Surrogate-model predictions

At the ML-estimated r2SCAN+rVV10 level, orthorhombic Ir3Si4(100) on top of orthorhombic Sb2S3(100) (remark: this method failed a lab check: work of separation) shows a work per unit area to separate the interface into two free surfaces of 1.25 J m⁻².

At the ML-estimated r2SCAN+rVV10 level, Pm-3m Ti3AlC(100) on P4/nmm NaMgAs(101) (remark: this method failed a lab check: work of separation) shows a work per unit area to separate the interface into two free surfaces of 1.53 J m⁻².

At the ML-estimated r2SCAN+rVV10 level, hexagonal LiO(0001) on top of trigonal CaMg2N2(0001) shows a work per unit area to separate the interface into two free surfaces of 1.15 J m⁻².

According to ML-estimated r2SCAN+rVV10, hexagonal Sc5Si3(10-10) on top of body-centered tetragonal In(101) has a work per unit area to separate the interface into two free surfaces of 2.2 J m⁻².

According to ML-estimated r2SCAN+rVV10, F-43m GaP(111)B on P42/mnm TiO2(100) has a work per unit area to separate the interface into two free surfaces of 0.57 J m⁻².

According to ML-estimated r2SCAN+rVV10, I4/mmm Pa(110) on I4mm Pb2ZrTiO6(100) [perovskite (110)] (remark: this method failed a lab check: work of separation) has a work per unit area to separate the interface into two free surfaces of 3.73 J m⁻².

According to ML-estimated r2SCAN+rVV10, cubic TbHg(111) on top of trigonal Rb2PtC2(11-20) (remark: this method failed a lab check: work of separation) has a work per unit area to separate the interface into two free surfaces of 1.4 J m⁻².

At the ML-estimated r2SCAN+rVV10 level, P63mc ZnO(0001)A on P-3m1 MgCl2(0001) shows a work per unit area to separate the interface into two free surfaces of 0.52 J m⁻².

At the ML-estimated r2SCAN+rVV10 level, bcc Li(110) on top of fcc Pt(111) shows a work per unit area to separate the interface into two free surfaces of 3.49 J m⁻².

According to ML-estimated r2SCAN+rVV10, cubic LuMg(100) on top of rhombohedral CuAlO2(01-12) (remark: this method failed a lab check: work of separation) has a work per unit area to separate the interface into two free surfaces of 2.16 J m⁻².

According to ML-estimated r2SCAN+rVV10, Ca(111) on GeO2(0001) (quartz structure) (remark: this method failed a lab check: a work of adhesion's change between two substrates) has a reversible work per unit area to separate the interface into two free surfaces of 1.67 J m⁻².

According to ML-estimated r2SCAN+rVV10, tetragonal Mo3B2(201) on top of B2 VTc(110) has a work per unit area to separate the interface into two free surfaces of 5.68 J m⁻².

According to ML-estimated r2SCAN+rVV10, tetragonal Ti5Se4(100) on top of trigonal La2O2S(0001) (remark: this method failed a lab check: work of separation) has a work per unit area to separate the interface into two free surfaces of 0.72 J m⁻².

According to ML-estimated r2SCAN+rVV10, hexagonal YGa2(11-20) on top of trigonal Ge2Sb2Te5(0001) (remark: this method failed a lab check: work of separation) has a work per unit area to separate the interface into two free surfaces of 0.99 J m⁻².

At the ML-estimated r2SCAN+rVV10 level, cubic PtAl(110) on top of cubic Mg2Sn(110) (remark: this method failed a lab check: work of separation) shows a work per unit area to separate the interface into two free surfaces of 2.43 J m⁻².

At the ML-estimated r2SCAN+rVV10 level, fcc Cu(111) on top of hexagonal MoC(10-10) shows a work per unit area to separate the interface into two free surfaces of 3.68 J m⁻².

At the ML-estimated r2SCAN+rVV10 level, cubic CoGa(111) on top of CsCl-type NdCd(100) shows a work per unit area to separate the interface into two free surfaces of 3.75 J m⁻².

According to ML-estimated r2SCAN+rVV10, hexagonal WS2(0001) on top of cubic BaSe(100) has a work per unit area to separate the interface into two free surfaces of 0.32 J m⁻².

At the ML-estimated r2SCAN+rVV10 level, orthorhombic Pd3Te2(110) on top of fluorite CaF2(111) (remark: this method failed a lab check: work of separation) shows a work per unit area to separate the interface into two free surfaces of 0.3 J m⁻².

At the ML-estimated r2SCAN+rVV10 level, Fd-3m ScNi2(100) on Pna21 BeSiN2(010) (remark: this method failed a lab check: work of separation) shows a work per unit area to separate the interface into two free surfaces of 3.08 J m⁻².

At the ML-estimated r2SCAN+rVV10 level, Li(110) on In2O3(110) (bixbyite structure) (remark: this method failed a lab check: a work of adhesion's change between two substrates) shows a reversible work per unit area to separate the interface into two free surfaces of 2.66 J m⁻².

According to ML-estimated r2SCAN+rVV10, cubic GaP(111)B on top of rhombohedral RbLaSe2(0001) has a work per unit area to separate the interface into two free surfaces of 0.55 J m⁻².

According to ML-estimated r2SCAN+rVV10, cubic PdCu3(110) on top of monoclinic BiO2(100) (remark: this method failed a lab check: work of separation) has a work per unit area to separate the interface into two free surfaces of 1.7 J m⁻².

According to ML-estimated r2SCAN+rVV10, β-YSF(10-10) on top of perovskite KMgH3(110) has a work per unit area to separate the interface into two free surfaces of 0.63 J m⁻².

According to ML-estimated r2SCAN+rVV10, P63/mmc Ti3SiC2(0001) on Pmmn Cu3Sn(100) has a work per unit area to separate the interface into two free surfaces of 3.59 J m⁻².

According to ML-estimated r2SCAN+rVV10, cubic SrS(100) on top of CsCl-type TlCl(110) has a work per unit area to separate the interface into two free surfaces of 0.6 J m⁻².

At the ML-estimated r2SCAN+rVV10 level, cubic Nb3Pt(110) on top of body-centered tetragonal In(110) shows a work per unit area to separate the interface into two free surfaces of 3 J m⁻².

At the ML-estimated r2SCAN+rVV10 level, R-3 Pd20Te7(11-20) on F-43m AgI(110) (remark: this method failed a lab check: work of separation) shows a work per unit area to separate the interface into two free surfaces of 0.82 J m⁻².

According to ML-estimated r2SCAN+rVV10, tetragonal Ta5Si3(101) on top of hexagonal Pd2Ge(11-21) has a work per unit area to separate the interface into two free surfaces of 3.75 J m⁻².

According to ML-estimated r2SCAN+rVV10, fcc Al(100) on top of perovskite Ti3AlC(111) has a work per unit area to separate the interface into two free surfaces of 3.26 J m⁻².

According to ML-estimated r2SCAN+rVV10, fcc Au(110) on top of orthorhombic SiSe2(010) (remark: this method failed a lab check: work of separation) has a work per unit area to separate the interface into two free surfaces of 0.6 J m⁻².

At the ML-estimated r2SCAN+rVV10 level, cubic SrPd2(110) on top of cubic Sc3InN(110) shows a work per unit area to separate the interface into two free surfaces of 2.6 J m⁻².